Surrogate-model predictions for real and hypothetical materials (not simulated directly):

compound & space group & case & functional & remark & result \\
\hline
junction between Ga$_{0.375}$In$_{0.625}$As and GaAs on a (001) In$_{0.375}$Al$_{0.625}$As substrate & - & - & ML-HSE06 + spin-orbit coupling & this method failed a lab check & valence band lineup (In$_{0.625}$Ga$_{0.375}$As measured from GaAs) -0.03 eV \\
AgNbO3/PbHfO3 on K0.5Ag0.5NbO3(001) & - & - & an ML model of a dielectric-dependent hybrid + spin-orbit coupling & this method failed a lab check & conduction band lineup (PbHfO$_{3}$ measured from AgNbO$_{3}$) 0.87 eV \\
MoIr$_{3}$ contact on InP(001) & - & - & ML-r2SCAN with HSE06 band edges & this method failed a lab check & Schottky barrier to the conduction band 0.37 eV \\
SrCaBN2F & P21 & (10-1) surface & ML-r2SCAN & - & VBM depth below vacuum 3.48 eV \\
junction between Ga$_{0.75}$Al$_{0.25}$As and Al$_{0.9375}$In$_{0.0625}$P on a (001) In$_{0.0625}$Al$_{0.9375}$P substrate & - & - & ML-HSE06 + spin-orbit coupling & this method failed a lab check & valence band lineup (Al$_{0.25}$Ga$_{0.75}$As measured from In$_{0.0625}$Al$_{0.9375}$P) 1.07 eV \\
junction between GaSb$_{0.25}$As$_{0.75}$ and GaSb$_{0.25}$P$_{0.75}$ on a (001) InP substrate & - & - & ML-HSE06 + spin-orbit coupling & this method failed a lab check & valence band lineup (GaAs$_{0.75}$Sb$_{0.25}$ measured from GaP$_{0.75}$Sb$_{0.25}$) 0.07 eV \\
C15H16N2 & P-1 & - & ML-HSE06 & - & predicted energy band gap 3.78 eV \\
a-Sn$_{33}$B$_{30}$Te$_{37}$ & - & - & ML-r2SCAN+rVV10 & a learned potential made the glass & formation energy per atom 0.03 eV/atom \\
junction between PbTiO$_{3}$ and Pb$_{0.5}$Ba$_{0.5}$TiO$_{3}$ on a (001) SrTiO$_{3}$ substrate & - & - & an ML model of a dielectric-dependent hybrid + spin-orbit coupling & this method failed a lab check & conduction band lineup (Ba$_{0.5}$Pb$_{0.5}$TiO$_{3}$ measured from PbTiO$_{3}$) -0.08 eV \\
Pt(100) grown on trigonal Pr$_{2}$O$_{3}$(0001) & - & - & ML-r2SCAN+rVV10 & this method failed a lab check & W$_{sep}$ 1.53 J/m^2 \\
interface between crystalline Ta$_{3}$NbN$_{4}$ and a-HfO$_{2}$ & - & - & ML-r2SCAN & a learned potential made the glass & work per unit area to separate the interface without relaxation 1.40 J/m^2 \\
Ta2V3Ge & P63/mmc & Ge and V on each other's sites, charge: 0 & ML-r2SCAN & - & E$_{f}$ (close antisite pair) 0.42 eV \\
Sr$_{2}$FeScO$_{5}$ & P2$_{1}$/m & - & ML-r2SCAN+U & without LO-TO splitting & highest phonon wavenumber at q = 0 (without LO–TO splitting) 736 1/cm \\
CaSrCd2O2S2 & P3m1 & - & ML-r2SCAN & - & heat of formation -1.93 eV/atom \\
TiW$_{5}$Cr$_{6}$ & Immm & - & ML-r2SCAN & - & heat of formation 0.13 eV/atom \\
In0.25Ga0.75As0.25Sb0.75/Al0.75Ga0.25Sb on InAs(001) & - & - & ML-HSE06 + spin-orbit coupling & this method failed a lab check & valence band lineup (In$_{0.25}$Ga$_{0.75}$As$_{0.25}$Sb$_{0.75}$ measured from Al$_{0.75}$Ga$_{0.25}$Sb) 0.23 eV \\
Au & Fm$\bar{3}$m & dilute Ru impurity & ML-r2SCAN & - & enthalpy of solution from the pure element 1.41 eV \\
Sr$_{4}$AgSn & P4/mmm & - & ML-r2SCAN & - & heat of formation -0.38 eV/atom \\
Mn$_{2}$Fe$_{3}$AlB$_{4}$(010) surface & Immm & - & ML-r2SCAN & - & electron work function 4.16 eV \\
TiSe$_{2}$–Bi$_{2}$Se$_{3}$ monolayer interface & - & - & ML-r2SCAN+rVV10 with HSE06 band edges & this method failed a lab check & Schottky barrier to the conduction band 0.00 eV \\
amorphous As13Ge13Se65S9 & - & - & ML-r2SCAN+D3 & a learned potential made the glass & predicted energy gap excluding band tails 1.80 eV \\
YBi$_{3}$Ta$_{12}$O$_{36}$ & Cm & - & ML-r2SCAN & - & effective mass of holes 5.1 m₀ \\
Y$_{4}$InTe$_{3}$ & Pm$\bar{3}$m & - & ML-r2SCAN & - & ρ(300 K) 29.1 uOhm cm \\
Y4Pt5Al & P4/mmm & - & ML-r2SCAN & - & predicted energy band gap 0.00 eV \\